Approximate values: calculated results with some random noise added.

The approximate r2SCAN (VASP, on a learned potential's structure, cutoff ev: 450, mesh ang: 32, semicore: True) prediction for the E_seg per defect of the Σ13(134) boundary of Rh with F occupying interstitial position 2 is about -2.28 eV.
With the approximate r2SCAN meta-GGA functional, the E_seg per defect for a (10-15) grain boundary in Ru with a vacancy at the expanded site works out to -0.76 eV.
For the E_seg per defect of the carbon-decorated Σ11(113) boundary in copper (interstitial site no. 1, supercell of 3 base cells), approximate r2SCAN (VASP, on a learned potential's structure, cutoff ev: 450, grain ang: 13, mesh ang: 32, relaxed ang: 9) yields about -0.75 eV.
Next is a Σ5(310) grain boundary in Mo with B for its tight atom, where approximate r2SCAN meta-GGA puts the E_seg per defect at about -3.95 eV.
For the E_seg per defect of the S-segregated Σ5(210) boundary in Co (interstitial position 1), approximate r2SCAN (Ansatz, relaxing) yields -1.99 eV.
This section concerns the S-doped Mo Σ17(410) grain boundary (spacious substitutional site), whose E_seg per defect in approximate r2SCAN meta-GGA is about -2.58 eV.
For the E_seg per defect of the S-doped Cu Σ3(112) GB (substitution at the open site), approximate r2SCAN (Ansatz, on a learned potential's structure, mesh ang: 24) yields about -0.23 eV.
Next is the S-doped Cu Σ3(111) GB (substitution at the open site, 4-fold cell), where approximate LDA (VASP, on a learned potential's structure, mesh ang: 32) puts the E_seg per defect at about -0.2 eV.
